Estimated by a model fitted to DFT

Fm-3m CdF2(111) on P3121 BaZnO2(10-10) was studied in estimated r²SCAN+rVV10, where its interfacial work of separation equals 1.2 J m-2.
NaCl(110)/PrBr3(10-11) was studied in estimated r²SCAN+rVV10, where its interfacial work of separation equals 0.3 J m-2.
Within estimated r²SCAN+rVV10, I4/mmm Pt2Si(100) on Fm-3m ScSe(100) is found to have an interfacial work of separation of 2.1 J m-2.
Within estimated r²SCAN+rVV10, Pnma MoO3(100) on F-43m GaN(110) is found to have an interfacial work of separation of 0.4 J m-2.